These calculated values have been blurred a little, so none is exact

{"formula": "HfZrO4", "sg": "Pc", "case": "complex of F replacing an O atom and a H interstitial, an ordered alloy", "xc": "approximate HSE06", "location of ε(+2/0) above the valence band edge [eV]": 4.39}
{"formula": "m-HfO2", "case": "La_Hf substitutional defect directly beside the W_Hf substitutional defect", "xc": "approximate HSE06", "transition level above valence band (+2/+1) [eV]": 0.15}
{"formula": "monoclinic ZrO2", "case": "single N atom replacing O in the first coordination shell of one Ge atom in place of a host Zr atom", "xc": "approximate HSE06", "thermodynamic charge transition level (+3/+1) from the valence band [eV]": 2.38}
{"formula": "zircon-type HfSiO4", "case": "F_O-V_Hf pair", "xc": "approximate HSE06", "E(-1/-3) − E_VBM [eV]": 2.14}
{"formula": "bixbyite In2O3", "sg": "Ia-3", "case": "Ga in place of one In atom", "xc": "approximate HSE06", "+1/0 level relative to the VBM [eV]": 0.53}
{"formula": "4H-SiC", "case": "S_C substitution", "xc": "approximate HSE06", "+2/+1 thermodynamic level (from VBM) [eV]": 1.98}
{"formula": "Si-I", "case": "complex of As occupying one Si site and the P_Si substitutional defect at nearest-neighbour separation", "xc": "approximate HSE06", "transition level above valence band (+2/+1) [eV]": 0.19}
{"formula": "wurtzite AlN", "sg": "P63mc", "case": "Li on Al's site next to Mg on Al's site", "xc": "approximate HSE06", "transition level above valence band (0/-1) [eV]": 1.3}
{"formula": "InGaZnO4", "sg": "P2/m", "case": "Ga_Zn-Li_Zn pair, an ordered alloy", "xc": "approximate HSE06", "energy of the +1/0 transition above the valence band top [eV]": 0.04}
{"formula": "SiGe, ordered as zinc blende (the real alloy is random)", "case": "C atom occupying a Si site paired with a vacant Ge site", "xc": "approximate HSE06", "remark": "C_Si–v_Ge(+1) can rearrange into a lower defect; C_Si–v_Ge(0) can rearrange into a lower defect; at or just beyond a band edge in HSE06", "energy of the +1/0 transition above the valence band top [eV]": -0.38}
{"formula": "α-Al2O3", "sg": "R-3c", "case": "N at an O site paired with interstitial Cu", "xc": "approximate HSE06", "transition level above valence band (+2/+1) [eV]": 1.69}
{"formula": "wurtzite GaN", "case": "single F interstitial in the first coordination shell of a single Zn atom replacing Ga", "xc": "approximate HSE06", "remark": "Zn_Ga–F_i can rearrange into a lower defect", "thermodynamic charge transition level (-1/-2) from the valence band [eV]": 2.19}
{"formula": "bixbyite Y2O3", "case": "Ca_Y-V_Y pair", "xc": "approximate HSE06", "remark": "the host may rearrange around Ca_Y–v_Y(0); the host may rearrange around Ca_Y–v_Y(-1)", "transition level above valence band (0/-1) [eV]": 0.83}
{"formula": "rutile GeO2", "sg": "P42/mnm", "case": "vacant Ge site directly beside the O vacancy", "xc": "approximate HSE06", "remark": "v_Ge–v_O(-4) may not be converged; v_Ge–v_O can rearrange into a lower defect; at or just beyond a band edge in HSE06", "-2/-4 thermodynamic level (from VBM) [eV]": 3.56}
{"formula": "ZB GaAs", "case": "first-neighbour pair formed by the Ga vacancy and the Mg-on-Ga substitution", "xc": "approximate HSE06", "remark": "Mg_Ga–v_Ga(0) can rearrange into a lower defect; the host may rearrange around Mg_Ga–v_Ga(0); Mg_Ga–v_Ga can rearrange into a lower defect", "transition level for 0/-2 relative to the VBM [eV]": 0.84}
{"formula": "anatase (TiO2)", "case": "complex of N at an O site and a H_i interstitial", "xc": "approximate HSE06", "remark": "N_O–H_i(+6) may not be converged", "+6/0 level relative to the VBM [eV]": 1.55}
{"formula": "bulk 2H-WS2", "case": "rhenium at a tungsten site", "xc": "approximate HSE06", "remark": "the donor level of Re_W is probably too deep", "E(+1/0) − E_VBM [eV]": 1.05}
{"formula": "rutile SnO2", "case": "Al_Sn-N_O pair", "xc": "approximate HSE06", "remark": "Al_Sn–N_O(+3) has rearranged away from the named sites", "+3/-1 level, VBM-referenced [eV]": 2.22}
{"formula": "tetragonal SrTiO3", "case": "missing strontium atom beside a niobium atom occupying a titanium site", "xc": "approximate HSE06", "remark": "sensitive to the host's soft mode; the perfect host can distort, which the reference lacks; the host may rearrange around Nb_Ti–v_Sr(+2); a lower state of Nb_Ti–v_Sr(+2) may be missing", "transition level for +2/-1 relative to the VBM [eV]": 0.43}
{"formula": "α-quartz SiO2", "case": "substitutional Ga on the Si site as a nearest neighbour of Mg occupying one Si site", "xc": "approximate HSE06", "remark": "Ga_Si–Mg_Si(-3) may not be converged", "position of the -2/-3 level above the VBM [eV]": 4.52}
{"formula": "C", "sg": "Fd-3m", "case": "Sn at a site normally held by C in the first coordination shell of the C interstitial", "xc": "approximate HSE06", "remark": "Sn_C–C_i(0) may not be converged; Sn_C–C_i(-1) may not be converged", "ε(0/-1) − E_V [eV]": 3.02}